Machine-learning estimates, not calculations

Crystal; Space group; System; Functional; Result
HfO2; Pca21; mobile interstitial In carrying total charge +1, polar orthorhombic; estimated r2SCAN; activation energy for migration 1.63 eV
4H-SiC; -; interstitial Co in the +2 charge state; ML-HSE06; kinetic barrier to long-range diffusion 2.47 eV
In2O3; -; W atom at an interstitial site in charge state +2, bixbyite; surrogate r2SCAN; migration energy 1.82 eV
Sc2O3; -; S on the O site paired with a O vacancy in the +2 charge state, bixbyite; ML-estimated r2SCAN; migration energy 1.93 eV
θ-Al2O3; -; Fe interstitial in charge state +2; estimated r2SCAN; activation energy for migration 0.57 eV
ZnTe; -; Mn interstitial with charge +1, zinc-blende; ML-estimated HSE06; migration energy 0.5 eV
garnet Y3Al5O12; -; interstitial Cr atom with charge +2; estimated HSE06; energy barrier for diffusion (excluding formation) 0.84 eV
La2O3; -; Si atom at an interstitial site, q = +2, hexagonal; estimated r2SCAN; migration energy 1.43 eV
cuprite Cu2O; -; +2 state of interstitial Si; estimated r2SCAN; long-range migration barrier 0.78 eV
zinc-blende CdTe; -; Sc atom at an interstitial site [+3]; ML-predicted HSE06; energy barrier for diffusion (excluding formation) 1.03 eV
LaAlO3; -; Hf(i) [+2], rhombohedral; surrogate r2SCAN; long-range migration barrier 1.75 eV
zinc-blende InP; -; +1 state of interstitial Au; ML-estimated r2SCAN; migration barrier 0.63 eV
TiC; Fm-3m; Ti-site S with an adjacent Ti vacancy, rock-salt; ML-r2SCAN; diffusion barrier 4.92 eV
InGaAs2; -; interstitial Mn atom [+1], ordered zinc-blende; surrogate r2SCAN; migration barrier 0.35 eV
AlN; -; Pd(i)^+2, wurtzite; ML-r2SCAN; migration barrier 1.51 eV
Y2O3; Ia-3, #206; diffusion of interstitial vanadium, bixbyite, q = +1; estimated r2SCAN; migration barrier 1.64 eV